ML-r2SCAN with HSE06's shift predicts that non-crystalline Zr0.64Hf0.36O1.797N0.135 (remark: a learned potential made the glass; this method failed a lab check) has an estimated Tauc band gap of 4.22 eV.
ML-r2SCAN with HSE06's shift gives non-crystalline Si0.76Al0.24O0.752N0.752 (remark: a learned potential made the glass; this method failed a lab check) an estimated Tauc band gap of 5.19 eV.
ML-r2SCAN with HSE06's shift predicts that non-crystalline 65.8SiO2·26.6Ta2O5·7.6ZrO2 (remark: a learned potential made the glass; this method failed a lab check) has an estimated Tauc band gap of 5.13 eV.
ML-r2SCAN with HSE06's shift gives non-crystalline 48.1Ta2O5·51.9ZrO2 (remark: a learned potential made the glass; this method failed a lab check) an estimated Tauc band gap of 4.74 eV.
ML-r2SCAN with HSE06's shift predicts that non-crystalline 71SiO2·19.7SnO2·6.6Lu2O3·2.7Al2O3 (remark: a learned potential made the glass; this method failed a lab check) has an estimated Tauc band gap of 4.70 eV.
ML-r2SCAN with HSE06's shift predicts that non-crystalline 77.3BaO·22.7Nb2O5 (remark: a learned potential made the glass; this method failed a lab check) has an estimated Tauc band gap of 4.81 eV.
ML-r2SCAN with HSE06's shift predicts that non-crystalline 75.8SiO2·19.3Nb2O5·5B2O3 (remark: a learned potential made the glass; this method failed a lab check) has an estimated Tauc band gap of 4.79 eV.
ML-r2SCAN with HSE06's shift gives non-crystalline Si0.73Ti0.21Sr0.06O0.776N0.776 (remark: a learned potential made the glass; this method failed a lab check) an estimated Tauc band gap of 3.50 eV.
ML-r2SCAN with HSE06's shift gives non-crystalline Nb14Al9Sb19Se58 (remark: a learned potential made the glass; this method failed a lab check) an estimated Tauc band gap of 1.42 eV.
ML-r2SCAN with HSE06's shift predicts that non-crystalline In8Ge16Te31Se45 (remark: a learned potential made the glass; this method failed a lab check) has an estimated Tauc band gap of 1.00 eV.
ML-r2SCAN with HSE06's shift gives non-crystalline Zr0.82Al0.18O0.764N0.764 (remark: a learned potential made the glass; this method failed a lab check) an estimated Tauc band gap of 3.10 eV.
ML-r2SCAN with HSE06's shift gives amorphous Si54La26Ca20 oxide (remark: a learned potential made the glass; this method failed a lab check) an estimated Tauc band gap of 6.42 eV.